1. Ta$_{3}$Au/GaN(000-1): ML-r2SCAN with HSE06 band edges (remark: this method failed a lab check) n-type Schottky barrier 0.97 eV
2. YNi$_{3}$/SiGe(110): ML-r2SCAN with HSE06 band edges (remark: this method failed a lab check) n-type Schottky barrier 0.58 eV
3. La2Ni3 on 6H-SiC(000-1): ML-r2SCAN with HSE06 band edges (remark: this method failed a lab check) n-type Schottky barrier 1.29 eV
4. TiRe/AlP(001): ML-r2SCAN with HSE06 band edges (remark: this method failed a lab check) n-type Schottky barrier 0.52 eV
5. Ag3In on c-BN(001): ML-r2SCAN with HSE06 band edges (remark: this method failed a lab check) n-type Schottky barrier 3.17 eV
6. ScSb/CdSe(0001): ML-r2SCAN with HSE06 band edges (remark: this method failed a lab check) n-type Schottky barrier -0.38 eV
7. Co$_{2}$Si/Si(001), with segregated Ba: ML-r2SCAN with HSE06 band edges (remark: this method failed a lab check) n-type Schottky barrier 0.33 eV
8. Pt2Ge on GaAs(110): ML-r2SCAN with HSE06 band edges (remark: this method failed a lab check) n-type Schottky barrier 0.72 eV